Machine-learning estimates, not calculations

We ran estimated hybrid DFT (HSE06) on a Na dopant on a Hf site next to a La dopant on a Hf site (Na_{Hf}–La_{Hf}) in monoclinic HfO2 (remark: shallow levels aren't counted) and found that its acceptor ionization energy (0/−1) is 0.85 eV.
When a Cr dopant on a C site next to a Be dopant on a Si site (Cr_{C}–Be_{Si}) in 4H-SiC is calculated with ML-estimated hybrid DFT (HSE06) (remark: shallow levels aren't counted), the ε(−1/−2) − Ev is 2.88 eV.
When a Zn dopant on an Al site next to an Ag dopant on an Al site (Zn_{Al}–Ag_{Al}) in alpha-Al2O3 (R-3c) is calculated with estimated hybrid DFT (HSE06), the E_bind (Ag_{Al}^{-1} + Zn_{Al}^{-1} → (Ag_{Al}-Zn_{Al})^{-2}, isolated defects minus complex) is -0.13 eV.